Machine-learning estimates, not calculations

Compound & Space group & System & Method & Result \\
\hline
α-Al2O3 & - & complex of Fe replacing an Al atom and substitutional Mg on the Al sublattice & ML-estimated HSE06 & neutral binding energy 1.1 eV \\
Hf0.5Zr0.5O2 in hafnia's polar orthorhombic form, with Hf and Zr in alternate (001) planes & - & complex of La in place of one Zr atom and a Zn_Hf substitution & ML-HSE06 & binding energy (positive if they attract) (La_Zr(-1) + Zn_Hf(-2) → La_Zr–Zn_Hf(-3)) 0 eV \\
cubic diamond (C) & - & single Be atom replacing C adjacent to Be on the C sublattice & surrogate HSE06 & binding energy of the complex formed via Be_C(-2) + Be_C(-1) → Be_C–Be_C(-3) -1.48 eV \\
alpha-quartz SiO2 & - & C_Si-Li_Si pair & ML-HSE06 & binding energy of the complex formed via C_Si(0) + Li_Si(0) → C_Si–Li_Si(0) 1.6 eV \\
4H-SiC & - & 1NN complex of one Cd atom in place of a host C atom with Ag at a site normally held by Si & ML-estimated HSE06 & pair binding energy (Ag_Si(-2) + Cd_C(-1) → Ag_Si–Cd_C(-3)) 0.56 eV \\
silicon & - & O on Si's site next to interstitial Mn & estimated HSE06 & binding energy of the -1 complex 2.14 eV \\
monoclinic HfO2 & - & nearest-neighbor pair of a vacancy on the Hf site and Mo in place of one Hf atom & ML-HSE06 & binding energy, neutral complex from neutral partners 2.95 eV \\
romarchite (SnO) & - & nearest-neighbor pair of a Cu interstitial and substitutional Sc on the Sn sublattice & ML-predicted HSE06 & binding energy, neutral complex from neutral partners 1.16 eV \\
2H-WS2 & P63/mmc & complex of an As atom occupying a W site and substitutional W on the S sublattice & ML-estimated HSE06 & binding energy (attraction positive) for As_W(-1) + W_S(0) → As_W–W_S(-1) 0.46 eV \\
wurtzite GaN & - & La on Ga's site next to Mn on Ga's site & ML-HSE06 & complex binding energy for total charge 0 0.38 eV \\
β-Ga2O3 & - & Cl_O-I_O pair & ML-estimated HSE06 & association energy for Cl_O(+1) + I_O(+2) → Cl_O–I_O(+3) -0.41 eV \\
sinoite (Si2N2O) & - & N vacancy and the I-on-N substitution on neighbouring sites & ML-HSE06 & binding energy of the neutral pair 2.36 eV \\
zincite (ZnO) & - & C on the O sublattice next to Mo substituting for Zn & surrogate HSE06 & E_B (neutral) 2.29 eV \\
h-BN & P63/mmc & Mo at a site normally held by B as a nearest neighbour of Mo occupying one B site & estimated HSE06 & energy released by the reaction Mo_B(+1) + Mo_B(+1) → Mo_B–Mo_B(+2) -0.04 eV \\
2H-MoS2 & P63/mmc & Fe_i interstitial beside Zn substituting for Mo & estimated HSE06 & binding energy for E_F pinned at the conduction band's bottom 1.72 eV \\
InGaZnO4 & P2/m & Re on Ga's site next to Sn on Ga's site, an ordered alloy & surrogate HSE06 & binding energy with the Fermi level at the conduction band's bottom 0.02 eV \\